# Predictions of a model fitted to DFT (not calculations)

compound & space group & functional & E$_{coh}$ [eV/atom] \\
\hline
TiN & P$\bar{6}$m2, no. 187 & ML-DFT (r2SCAN) & 6.54 \\
ZrPd$_{5}$Zn$_{2}$ & I4/mmm, no. 139 & ML-DFT (r2SCAN) & 4.32 \\
Ta$_{2}$NbPt$_{3}$ & P$\bar{3}$m1, no. 164 & ML-DFT (r2SCAN) & 7.18 \\
AgMn$_{6}$Ga$_{6}$ & P6/mmm, no. 191 & ML-DFT (r2SCAN) & 3.14 \\
K$_{2}$RbCa$_{2}$F$_{7}$ & I4/mmm, no. 139 & ML-DFT (r2SCAN) & 4.66 \\
CuLu$_{2}$S$_{3}$ & P$\bar{3}$m1, no. 164 & ML-DFT (r2SCAN) & 5.35 \\
Na$_{3}$GdB$_{4}$O$_{9}$ & P2$_{1}$/m, no. 11 & ML-DFT (r2SCAN) & 6.11 \\
CuAgGa$_{4}$ & P4/mmm, no. 123 & ML-DFT (r2SCAN) & 3.03 \\
Rh$_{2}$SiBi & Pmc2$_{1}$, no. 26 & ML-DFT (r2SCAN) & 4.95 \\
Zr$_{6}$In$_{4}$P$_{3}$H$_{2}$ & P$\bar{1}$, no. 2 & ML-DFT (r2SCAN) & 4.71 \\
Ca$_{3}$HfCe$_{2}$N$_{6}$ & C2/m, no. 12 & ML-DFT (r2SCAN) & 5.71 \\
Sr2AlGa3 & Cm & ML-DFT (r2SCAN) & 3.12 \\
La$_{3}$GaP$_{4}$ & P$\bar{4}$3m, no. 215 & ML-r2SCAN+rVV10 & 4.98 \\
IrMoTeS$_{3}$ & P3m1, no. 156 & ML-r2SCAN+rVV10 & 4.82 \\
Ca$_{4}$La$_{2}$Al$_{2}$GePt$_{2}$ & R3m, no. 160 & ML-DFT (r2SCAN) & 4.29 \\
SnTe3 & P4/nmm & ML-DFT (r2SCAN) & 2.57 \\
K2TlInO4 & I-4 & ML-DFT (r2SCAN) & 3.60 \\
HfNi$_{2}$Si$_{2}$ & I4/mmm, no. 139 & ML-DFT (r2SCAN) & 5.79 \\
Ga18Cu11Pd11 & P1 & ML-DFT (r2SCAN) & 3.82 \\
LiMgPO$_{4}$ & Pnma, no. 62 & ML-DFT (r2SCAN) & 5.35 \\
Al$_{2}$Mo$_{3}$O$_{12}$ & R$\bar{3}$, no. 148 & ML-DFT (r2SCAN) & 5.92 \\
BaZn$_{7}$Ni$_{8}$Sn$_{8}$ & P6$_{3}$mc, no. 186 & ML-DFT (r2SCAN) & 3.33 \\
C16H14CdN4O2Te2 & P21/c & ML-r2SCAN+rVV10 & 4.90 \\
Cr$_{3}$AlIr$_{4}$ & Pmma, no. 51 & ML-DFT (r2SCAN) & 5.71 \\
Tl$_{4}$Fe$_{4}$TeSe$_{7}$ & C2/m, no. 12 & ML-r2SCAN+rVV10 & 3.56 \\
BaSiZrS$_{3}$ & P2$_{1}$/m, no. 11 & ML-DFT (r2SCAN) & 5.19 \\
La$_{8}$Zn$_{7}$GeIr$_{8}$ & Cm, no. 8 & ML-DFT (r2SCAN) & 4.96 \\
Cs$_{2}$K$_{3}$PdAs$_{2}$ & P6$_{3}$/mmc, no. 194 & ML-r2SCAN+rVV10 & 2.31 \\
BaWN$_{3}$ & C2/m, no. 12 & ML-DFT (r2SCAN) & 5.67 \\
LaGdPtSeF$_{2}$ & C2, no. 5 & ML-r2SCAN+rVV10 & 6.12 \\
Cu6AsSe6S & I4/mmm & ML-DFT (r2SCAN) & 3.29 \\
LiAlAs$_{2}$S$_{5}$ & P1, no. 1 & ML-DFT (r2SCAN) & 3.56 \\